Approximate values: calculated results with some random noise added.

Note on molybdenum-vacancy-assisted migration of molybdenum-site zinc in bcc Mo: binding energy of the solute-vacancy pair (positive when bound) with approximate DFT-r2SCAN is 0.2 eV.
Going by approximate DFT-r2SCAN, the partition energy in Si0.5Ge0.5 relative to Ge for Bi substituting for Ge or Si at the interface between Si0.5Ge0.5 and the Ge(001) substrate (1.55×10¹⁴ per cm²) (remark: the alloy is an ordered stand-in) should be about -0.1 eV.
When P on Te's site next to P on Te's site in ZnTe (F-43m) is treated with approximate DFT-HSE06, the binding energy for P_Te′ + P_Te′ + 3 h⁺ -> (P_Te–P_Te)• (> 0 is attractive) is about -0.36 eV.
For a system consisting of a phosphorus–phosphorus defect pair (P_Si–P_Si) in beta-Si3N4 (P6_3/m) (remark: some electrons of P_Si–P_Si(-4) may be the host's own; P_Si–P_Si(-4) may not be converged), the approximate DFT-HSE06 trap depth Ec − Et (2−/4−) is about 0.2 eV.
Next is a cubic strontium sulfide (100)/monoclinic arsenic triselenide (010) junction, where approximate r2SCAN+rVV10 puts the ideal work of separation at 0.2 J/m^2.
Result for the Al0.25Ga0.75N/GaN(0001) heterojunction with an interfacial Cl interstitial (2.85×10¹⁴ per cm²) (remark: a nearly equal site gives another shift), approximate DFT-HSE06 level, dopant energy at the interface relative to that in bulk Al0.25Ga0.75N: -0.07 eV.
We consider B replacing Ge in layer 1 at an amorphous Ti0.33(Si,Ge)0.67 contact to Si0.5Ge0.5 (sample 2, site 3, nearest neighbours: 1 Ti, 2 Ge, 1 Si), for which the approximate r2SCAN (VASP, relaxed, k points: 4) segregation energy ΔE_seg vs. bulk is about 0.35 eV.
Property: binding energy for neutral pair from neutral constituents (> 0 is attractive); system: a zirconium–sulfur defect pair (Zr_Ga–S_O) in β-Ga2O3 (C2/m); approximate DFT-HSE06 value: -0.1 eV.
Within approximate DFT-HSE06, the binding energy for neutral pair from neutral constituents (> 0 is attractive) for C on Si's site next to Hf on Si's site in alpha-quartz SiO2 (P3221) (remark: C_Si–Hf_Si can rearrange into a lower defect) comes to 0.33 eV.
What does approximate DFT-r2SCAN give for the maximum E_saddle among steps that move the dopant of platinum-vacancy-assisted migration of platinum-site gold in fcc Pt? 0.18 eV.
The value we adopt for the approximate r2SCAN (Ansatz, unrelaxed) ΔSBH for electrons of the indium dopant replacing silicon at site 1 of atomic plane 2 (coordinated by 4 Si) at the interface between silicon and amorphous Ti0.33Si0.67, sample 2 is about 0.17 eV.
If you need the formation energy ΔEf per vacancy for molybdenum-vacancy-assisted migration of molybdenum-site germanium in bcc Mo, approximate DFT-r2SCAN gives about 3.36 eV.
The approximate DFT-HSE06 functional places the binding energy for Fermi energy at the conduction band edge (> 0 is attractive) for a complex of a vanadium dopant on a silicon site and a fluorine dopant on a carbon site in 4H-SiC (P6_3mc) at about 1.74 eV.
The activation energy of the diffusion coefficient that approximate DFT-r2SCAN assigns to molybdenum-vacancy-assisted migration of molybdenum-site vanadium in bcc Mo is 4.7 eV.
According to approximate DFT-r2SCAN, the maximum E_saddle among steps that move the dopant for titanium-vacancy-assisted migration of titanium-site tungsten in rock-salt TiC (remark: The C atoms round a vacancy of Ti can bond to each other in many ways, of which a search meets only some) equals 6.49 eV.
What does approximate DFT-HSE06 give for the trap depth Ec − Et (0/1−) of Ta on Hf's site in monoclinic HfO2 (P21/c)? about 0.46 eV.
